Task: estimate the ML-HSE06 with spin–orbit coupling result for the junction between In0.6875Al0.25Ga0.0625P and In0.1875Al0.75Ga0.0625P, (001) orientation, at the in-plane lattice constant of In0.375Al0.625As (remark: this method failed a lab check).
Answer: ΔE_v (In0.6875Al0.25Ga0.0625P relative to In0.1875Al0.75Ga0.0625P) 0.05 eV

Task: estimate the ML-r2SCAN with hybrid band edges result for a-Ti0.7Hf0.3O2 in contact with 3C-SiC (remark: a learned potential made the glass; this method failed a lab check).
Answer: conduction band discontinuity (barrier for electrons) 0.99 eV

Task: estimate the ML-r2SCAN meta-GGA result for Y10BiAsPt4 (#140).
Answer: orientation-averaged linear expansion coefficient α(300 K) 12.8 ppm/K

Q: What does ML-r2SCAN meta-GGA give for the (011) Ca2SiO4 surface (#62)?
A: The surface energy per unit area is 1.15 J/m2.